| formula | symmetry | system | functional | remark | result |
|---|---|---|---|---|---|
| Ti₁₅ReV₁₆ | Cm, No. 8 | - | ML-r²SCAN | - | shear modulus 42.0 GPa |
| La₄Sn₂NF(010) surface | Pmn2₁, No. 31 | - | ML-r²SCAN | - | surface energy 0.55 J/m² |
| P63/mmc BN(0001) on Fm-3m ThP(100) | - | - | ML-r²SCAN+rVV10 | this method failed a lab check | work of separation 0.45 J/m² |
| amorphous S10Ge7Se74Al9 | - | - | ML-r²SCAN+rVV10 | a learned potential made the glass | formation energy -0.15 eV/atom |
| Ga₇AlAs₈ | F-43m, No. 216 | substitutional Mo impurity at the As site (MoAs) | ML-r²SCAN with HSE06 band edges | further charges may be stable | transition level above valence band (0/-1) 0.81 eV |
| amorphous As30Ge26Se35Te9 | - | - | an ML model of a learned potential | - | density 4.55 g/cm³ |
| CaAg4MgS4 | P-3m1 | (0001) surface | ML-RPBE | - | adsorption energy of H by RPBE 1.03 eV |
| Sn₂Pt₃Ag₂ | C2/m, No. 12 | - | ML-r²SCAN | - | plasma frequency 5.53 eV |